Approximate values from a learned model:

[ML-r²SCAN+rVV10] Bi4GeSe7 (Cm): effective mass of holes = 0.56 m0